The numbers that follow are not calculations or measurements: all are machine-learned estimates of what the specified method would give. Some random noise has been added.

With ML-estimated r2SCAN, the impurity-modified work of separation for Pd(001) on CaO(001) with aluminum at 0.25 monolayer coverage where the two meet (remark: not checked against measurements) is 1.5 J/m².
Question: For a film of Pt(111) on Nb2O5(111) with phosphorus impurities at 1.3e15 cm⁻² at the interface (remark: not checked against measurements), what is the work of separation after relaxation in ML-estimated r2SCAN? Answer: 0.42 J/m².
Checked the ML-estimated r2SCAN relaxed interfacial work of separation for an interface holding 9.8 boron atoms per square nanometre between Cu(111) and Ti-ended TiB2(0001) (remark: not checked against measurements) and got 3.73 J/m².
What does ML-estimated r2SCAN give for the work of separation (relaxed, with the impurity staying on whichever surface gives the lower energy) of a film of Cd(0001) on V-ended SrVO3(001) with boron at a coverage of 0.89 ML at the interface (remark: not checked against measurements)? 0.9 J/m².
The ML-estimated r2SCAN relaxed work of adhesion for the Cu(001)/TaB(111) stack with 4.3 hydrogen atoms per square nanometre between the layers (remark: not checked against measurements) is about 2.7 J/m².
Property: work of adhesion (energy per area to part the interface into relaxed surfaces, leaving the impurity where the energy is lower); system: Ni2Si(210) covered first with nitrogen at an areal density of 5.6 nm^-2 and then with Ag(111) (remark: this method has passed no lab check, and failed one on pairs that react); ML-estimated r2SCAN+rVV10 value: about 1.55 J/m².
The ML-estimated r2SCAN number for the film-substrate work of separation (including relaxation, with the impurity remaining on the surface where it is more stable) of an interface holding 1.8 atoms of manganese per square nanometre between Mg(0001) and V-ended V3Si(001) (remark: not checked against measurements) is 2.1 J/m².
Density functional theory with ML-estimated r2SCAN puts the work of adhesion (energy per area to part the interface into relaxed surfaces, leaving the impurity where the energy is lower) for a layer of TiN(001) on a substrate of Si2N2O(110) with 11.1 atoms of aluminum per square nanometre sandwiched between them (remark: not checked against measurements) at 1.1 J/m².
Method: ML-estimated r2SCAN+rVV10; property: work of separation; structure: Cu(111) on Ni2Si(210) with oxygen at a coverage of 1/3 ML trapped beneath the film (remark: this method has passed no lab check, and failed one on pairs that react); value: 1.41 J/m².
ML-estimated r2SCAN+rVV10 work of separation for Ti(0001) in contact with Ga-ended Ti2GaC(0001) across an interface containing manganese at 3/4 monolayer coverage (remark: this method has passed no lab check, and failed one on pairs that react): 4.20 J/m².
Note on Ca(001) on B-ended ZrB2(0001) with fluorine at 1.43 monolayer coverage where the two meet (remark: this method has passed no lab check, and failed one on pairs that react): relaxed work of adhesion with ML-estimated r2SCAN+rVV10 is about 3.80 J/m².
As for a layer of Ir(111) on a substrate of RuO2(110) with sulfur at an areal density of 11.5 nm^-2 sandwiched between them (remark: this method has passed no lab check, and failed one on pairs that react), the interfacial work of separation with ML-estimated r2SCAN+rVV10 comes out at 0.66 J/m².
Our ML-estimated r2SCAN+rVV10 estimate of the interfacial work of separation (both surfaces relaxed, impurity retained by the one that binds it more strongly) for CuZn(110) on Ni2Si(210) with nitrogen at 8.9 atoms per nm² trapped beneath the film (remark: this method has passed no lab check, and failed one on pairs that react) is 2.3 J/m².
The entry for Zn(0001) in contact with V-ended V3Si(111) across an interface containing zirconium at a coverage of 0.43 ML (remark: not checked against measurements) records the ML-estimated r2SCAN relaxed work of separation (cost per unit area of detaching the film, with the impurity on the more favourable face) as 2.8 J/m².
